Within ML-r2SCAN, Y2Zr4N5 (Pmc21) is found to have a bulk modulus K of 194 GPa. Mn4Fe3CuSn4As7 (I-43d) was studied in ML-r2SCAN+D4, where its shear modulus μ equals 36 GPa. Within ML-r2SCAN+rVV10, AuSb (P63/mmc) is found to have a shear modulus μ of 20 GPa. The (105) surface of Al2CuSrSi (I4mm) was studied in ML-r2SCAN, where its F adsorption energy (r2SCAN) equals -2.5 eV. Im-3m W(110) on I4122 CdAs2(110) was studied in ML-r2SCAN+rVV10 with HSE06 band edges (remark: this method failed a lab check), where its φBn equals 0.1 eV. K3YSi2O7 (P63/mcm) was studied in ML-r2SCAN+U and HSE06, where its optical dielectric constant equals 2.6. Cd3Te2Se (P3m1) was studied in ML-r2SCAN+rVV10, where its bulk modulus K equals 45 GPa. I4/mmm SrO2(001) on P42/m PdS(001) was studied in ML-r2SCAN+rVV10 (remark: this method failed a lab check), where its work of separation (WoS) equals 0.6 J/m2. Within ML-r2SCAN+rVV10, amorphous Mg47Al42Nb11 oxide (remark: a learned potential made the glass) is found to have a Young modulus of 129 GPa. The (10-13) surface of HfCaGa (P63/mmc) was studied in ML-r2SCAN, where its work function equals 3.1 eV. the a-Hf0.7La0.3O1.85/single-layer MoS2 insulator-semiconductor interface was studied in ML-r2SCAN with hybrid band edges (remark: a learned potential made the glass; this method failed a lab check), where its conduction band offset (CBO, barrier for electrons) equals 3.1 eV. AlBe2RbF8 (P-1) was studied in ML-r2SCAN, where its hole effective mass equals 17 mₑ. Within ML-r2SCAN, largely disordered Cd3Ca on amorphous Al2O3 with 4.5 O/nm² between them (remark: a learned potential made the glass; this method failed a lab check) is found to have a metal gate effective work function of 4.1 eV. Within ML-r2SCAN, Ba6Ca2Hf6O21 (Pmma) is found to have an ε(0) of 37. Within ML-r2SCAN+rVV10 with HSE06 band edges, Cu(001) on Mg2SiO4(100) (olivine structure) is found to have a φBn of 3.3 eV. A Ba-on-K substitution in BiKP2Se6 (P21) (in the growth that favours it most) was studied in ML-r2SCAN+rVV10 with HSE06 band edges (remark: further charges may be stable), where its formation energy ΔEf with the Fermi level at the center of the bandgap equals 0.4 eV.